Estimates, from a fitted model

Columns: ML-estimated shear modulus [GPa]; ML-estimated bulk modulus [GPa]
SiHfTi | 94 144
Ba0.81Ca0.19TiO3 | 77 127
Mg3Al2Ge3O12 | 85 161
ZrNb2 | 24.1 139